Surrogate-model predictions for known or invented materials (not simulated directly).

Calculations on Pt6Sr2Te (#71) with ML-DFT-r2SCAN yield an intraband plasma frequency of 3.03 eV.

With ML-DFT-r2SCAN, we obtain for the (150) surface of HfTi2Se (#63) a work function Φ of 3.68 eV.